Crystal	Symmetry	System	Functional	Remark	Result
LiAuS	Fddd, no. 70	-	ML-hybrid DFT (HSE06)	-	high-frequency dielectric constant 5.9
Ce(BaO4)2·4H2O	Fddd, no. 70	-	ML-hybrid DFT (HSE06)	-	high-frequency dielectric constant 3.0
amorphous Mo72Si17Hf11 oxide	-	-	ML-r²SCAN+rVV10	a learned potential made the glass	Young's modulus E 46 GPa
Ge2P2Se6	Fmm2	I on Se's site	ML-hybrid DFT (HSE06)	further charges may be stable	transition level ε(0/+) measured from the VBM 1.0 eV
Na2RbAl3F12	R-3m, no. 166	-	ML-hybrid DFT (HSE06)	-	predicted bandgap 9.3 eV
NbCr2 on AlGaN2(0001)	-	-	ML-DFT (r2SCAN)	-	γ_int 1.0 J m-2
Re (0001)/ZnF2 (110) (rutile structure)	-	-	ML-r²SCAN+rVV10 with HSE06 band edges	-	electron injection barrier 1.8 eV
Fd-3m La2Zr2O7(110) on F-43m BeTe(110)	-	-	ML-r²SCAN+rVV10 with HSE06 band edges	-	VBO (La2Zr2O7 − BeTe) -2.8 eV